Values estimated by a neural network for possibly hypothetical materials (not calculations):

ML-DFT (r2SCAN) run on Ca3P4 (130) surface (Fdd2), from the bulk band edges finished: VBM depth below vacuum = 4.02 eV
ML-hybrid DFT (HSE06) run on BaSrAl2O5 (010) surface (Pbam), from the bulk band edges finished: VBM depth below vacuum = 4.99 eV
ML-r2SCAN+rVV10 run on Y4N2O3 (100) surface (P21/c), from the bulk band edges finished: VBM depth below vacuum = 4.19 eV
ML-hybrid DFT (HSE06) run on Rb3Zr2Br9 (0001) surface (P63/mmc), from the bulk band edges finished: VBM depth below vacuum = 4.26 eV
ML-hybrid DFT (HSE06) run on C4H8N2OS (10-2) surface (P21/c), from the bulk band edges finished: VBM depth below vacuum = 6.04 eV
ML-r2SCAN+rVV10 run on PaBr4 (001) surface (C2/m), from the bulk band edges finished: VBM depth below vacuum = 5.87 eV
ML-hybrid DFT (HSE06) run on CdMgTe2 (Pmc21), (110) surface, from the bulk band edges finished: VBM depth below vacuum = 6.08 eV
ML-hybrid DFT (HSE06) run on YAgMo2O8 (11-1) surface (C2/m), from the bulk band edges finished: VBM depth below vacuum = 8.08 eV
ML-r2SCAN+U run on ZnFe2F6 (P42/mnm), (100) surface, from the bulk band edges finished: VBM depth below vacuum = 6.40 eV
ML-DFT (r2SCAN) run on Na3Sb (10-10) surface (P63/mmc), from the bulk band edges finished: VBM depth below vacuum = 2.93 eV
ML-hybrid DFT (HSE06) run on La2MgWO6 (2-10) surface (P-1), from the bulk band edges finished: VBM depth below vacuum = 4.04 eV
ML-DFT (r2SCAN) run on NaYO2 (11-1) surface (C2/c), from the bulk band edges finished: VBM depth below vacuum = 4.91 eV
ML-DFT (r2SCAN) run on RbCuF3 (111) surface (P21/c), from the bulk band edges finished: VBM depth below vacuum = 5.82 eV
ML-hybrid DFT (HSE06) run on NaCa2ReN4 (310) surface (Pmn21), from the bulk band edges finished: VBM depth below vacuum = 4.15 eV
ML-DFT (r2SCAN) run on SrZrO3 (Pnma), (101) surface, from the bulk band edges finished: VBM depth below vacuum = 5.68 eV
ML-hybrid DFT (HSE06) run on BaMg(SiO3)F2 (10-10) surface (P63/m), from the bulk band edges finished: VBM depth below vacuum = 7.04 eV
ML-hybrid DFT (HSE06) run on AgSiSeO3I3 (10-11) surface (R-3), from the bulk band edges finished: VBM depth below vacuum = 6.77 eV
ML-r2SCAN+U run on Ca2Mo3O8 (0001) surface (P63mc), from the bulk band edges finished: VBM depth below vacuum = 3.07 eV
ML-DFT (r2SCAN) run on TiPo2Pb2O10 (201) surface (P-1), from the bulk band edges finished: VBM depth below vacuum = 6.78 eV
ML-hybrid DFT (HSE06) run on C9H11N3O2S (13-1) surface (Cc), from the bulk band edges finished: VBM depth below vacuum = 6.05 eV
ML-DFT (r2SCAN) run on ZnSn(BO3)2 (R-3), (0001) surface, from the bulk band edges finished: VBM depth below vacuum = 6.76 eV
ML-hybrid DFT (HSE06) run on C16H16ClNO2S2 (100) surface (Pc), from the bulk band edges finished: VBM depth below vacuum = 5.64 eV
ML-hybrid DFT (HSE06) run on SrCaCl4 (I41/a), (101) surface, from the bulk band edges finished: VBM depth below vacuum = 8.25 eV
ML-DFT (r2SCAN) run on RbPb2P5O15 (Pc), (010) surface, from the bulk band edges finished: VBM depth below vacuum = 7.92 eV